Calculated results with some random noise added

Crystal & Symmetry & System & Theory & Remark & Result \\
\hline
zincblende GaP & #216 & v(P)–v(Ga) complex & approximate HSE06 & - & E_CBM - E(+2/+1) 2.26 eV \\
ZB GaAs & - & Si(Ga)–As(Ga) complex & approximate HSE06 & - & E_CBM - E(+2/+1) 0.67 eV \\
4H-SiC & #186 & v(C)–v(C) complex & approximate HSE06 & - & E_CBM - E(+3/+2) 2.66 eV \\
o-HfO2 & #29 & Sc(Hf)–Mg(Hf) complex & approximate HSE06 & - & E_CBM - E(0/-1) 5.29 eV \\
β-Ga2O3 & - & v(Ga)–S(O) complex & approximate HSE06 & S_O–v_Ga can rearrange into a lower defect & E_CBM - E(-1/-3) 1.76 eV \\
wurtzite AlN & - & Zn(Al)–C(N) complex & approximate HSE06 & - & E_CBM - E(0/-1) 4.12 eV \\